Estimates, from a fitted model

# ML-estimated bulk modulus [gigapascals]; ML-estimated volume per atom V₀ [Å³]; ML-estimated Debye θ [K]; ML-estimated Young's modulus [GPa]
Bi3S4 37.9 25.4 185 48
SnI3 9.5 43.1 98.9 14
LaMnN3 (Pnma, no. 62) 142 12.24 441 200
Cu2O0.9N0.1 110 13.07 181 26
MgNb3Ga 135 17.75 343 170
NaAs(SiO3)2 51 12.57 456 80
V0.97CdP0.03O3 161 12.23 427 160
SmHf2Br3Cl8 16.5 29.5 156 23
Zr2GeSi 138 18.07 450 220
K4SrMnBr8 17.2 33.5 164 21
Yb4MnBi2 41.7 29.7 154 58
LaGa5Ir 97 18.98 325 140
Fe3P0.3S0.7 142 12.32 341 140
Sm2Y8Te5N4O4 80 21.1 275 100
Mo3Sb4.85Te2.15 106 22.7 282 150
YbZnNi 76 17.80 236 80